Source of all values: a machine-learned model estimating the named method's output, not calculations or measurements. Some random noise has been added.

In the ML-r2SCAN+rVV10 description of Ti(0001) on NbO(110) (niobium monoxide structure) with Ti at a coverage of 0.40 ML between them (remark: this method has passed no lab check, and failed one on pairs that react), the relaxed work of adhesion is 4.8 J/m².
Result for Au(111) deposited over Al at 9.8 atoms per nm² on Re-ended ReB2(0001) (rhenium diboride structure) (remark: not checked against measurements), ML-r2SCAN level, relaxed film-substrate work of separation: about 2.65 J/m2.
The ML-r2SCAN+rVV10 relaxed separation work for CuPd(110)/YVO4(100) (zircon structure) with 0.21 ML of C between film and substrate (remark: this method failed a lab check: a work of adhesion's change between two substrates) is 0.8 J/m².
Property: separation energy per unit area (after relaxation, impurity kept on the side that minimizes the energy); system: the CuPd(110)/GeO2(110) (rutile structure) stack with 9.3e14 O atoms per square centimetre between the layers (remark: this method failed a lab check: a work of adhesion's change between two substrates); ML-r2SCAN+rVV10 value: 0.6 J/m2.
Next is the Ta(110)/baddeleyite-type HfO2(-111) interface after the addition of Mg at 0.73 monolayer coverage (remark: not checked against measurements), where ML-r2SCAN puts the relaxed interfacial work of separation at 0.9 J/m².
Our ML-r2SCAN estimate of the interfacial work of separation for Ag(001)/anti-rutile-type Ti2N(101) with Ti at a dose of 8.2e14 cm^-2 between film and substrate (remark: not checked against measurements) is 2.7 J/m2.
The short answer is that the ML-r2SCAN+rVV10 impurity-modified work of separation for the Au(111)/Mo-ended A15-type Mo3Si(001) boundary decorated with 1.4e15 atoms/cm² of F (remark: this method has passed no lab check, and failed one on pairs that react) is about 0.51 J/m².
The entry for the W(110)/TiSi-ended Mn5Si3-type Ti5Si3(10-11) interface with an amount of H equivalent to 0.56 ML (remark: this method has passed no lab check, and failed one on pairs that react) records the ML-r2SCAN+rVV10 relaxed separation work as about 3.28 J/m².
